Neural-network predictions

Pnma Ru2Si(010) on I-42d CuInS2(101) by ML-r²SCAN+rVV10 (remark: this method failed a lab check) => work of separation W_sep 1.85 J/m2
(10-11)-oriented Ba2Ti3In3Ga surface in P3m1, no. 156 by ML-r²SCAN => ΔE_F* (r2SCAN) -2.67 eV
Ta4Ti3C8 in I4/mmm by ML-r²SCAN => estimated bandgap 0.00 eV
CaHfTeO6 in P312, no. 149 by ML-r²SCANh => E_f -2.54 eV atom⁻¹
diplatinum silicide (100) covered by zinc(0001) by ML-r²SCAN+rVV10 (remark: this method failed a lab check) => work of separation W_sep 2.17 J/m2
platinum silicide (011) covered by gold(111) by ML-r²SCAN+rVV10 (remark: this method failed a lab check) => work of separation W_sep 2.27 J/m2
Zr2Cu4P2H28C21O14 in P1, no. 1 by ML-r²SCAN+rVV10 => effective mass of holes 8.4 m_e
LaPt3Ti2 in P6/mmm, no. 191, neutral Ti vacancy, titanium-rich environment by ML-r²SCAN => E_f 1.72 eV
Zn2GeSiN4 in Pmn2_1, no. 31 by ML-r²SCAN => isotopically pure average lattice thermal conductivity at 300 K (r2SCAN, BTE) 61 W/m·K
amorphous Si51B39Hf10 oxynitride with 46% N by ML-r²SCAN+rVV10 (remark: a learned potential made the glass) => formation energy per atom (E_form) -1.97 eV atom⁻¹
β-AlIn0.25Ga0.75O3/β-AlGaO3 on β-Al0.75Ga1.25O3(001) by an ML model of a dielectric-dependent hybrid + SOC (remark: this method failed a lab check) => VBO (β-AlIn0.25Ga0.75O3 relative to β-AlGaO3) 0.03 eV
Pnma YAlO3(100) on Cmc21 BaMgF4(010) by ML-r²SCAN+rVV10 with HSE06 band edges => VBO (YAlO3 relative to BaMgF4) 2.95 eV
Pb3ZnS4 in P1, no. 1, Ba at the Zn position, optimal growth conditions for forming the defect by ML-r²SCAN with HSE06 band edges (remark: further charges may be stable) => energy of defect formation with the Fermi level at the gap centre 1.68 eV
Ba12Bi27Pd6Rh2 in P2/m, no. 10 by ML-r²SCAN+rVV10 => E_f -0.70 eV atom⁻¹
(001)-oriented KH2PO3S surface in Cm, no. 8 by ML-r²SCAN => E_vac − E_VBM 5.80 eV
PdHg(110)/scandium aluminate (100) Schottky contact by ML-r²SCAN+rVV10 with HSE06 band edges (remark: this method failed a lab check) => electron Schottky barrier 2.80 eV
Cd(BrO4)2·4H2O in P-1 by ML-r²SCAN+rVV10 => effective mass of holes 12.6 m_e
glassy Si0.48Al0.39Sr0.13O1.675 by an ML model of a learned potential => volumetric mass density 2.73 g/cm³
Fm-3m Na2Se(111) on R-3m Bi2Te2Se(0001) by ML-r²SCAN+rVV10 with HSE06 band edges => VBO (Na2Se relative to Bi2Te2Se) 0.30 eV
FrGe in Fm-3m, no. 225 by ML-r²SCAN => incompressibility 12.6 GPa
Ba2Ni9Ge16 in C222, no. 21 by ML-r²SCAN => unscreened plasma frequency 2.88 eV
TiGa3/germanium(110) metal-semiconductor junction by ML-r²SCAN with HSE06 band edges (remark: this method failed a lab check) => electron Schottky barrier 0.53 eV
Ag3BrSe3 in Pnma, Ag vacancy by ML-r²SCAN with HSE06 band edges (remark: further charges may be stable) => ε(0/1−) − Ev 0.08 eV
CsBa7Bi3Pt3 in R3, no. 146 by ML-HSE => estimated bandgap 1.08 eV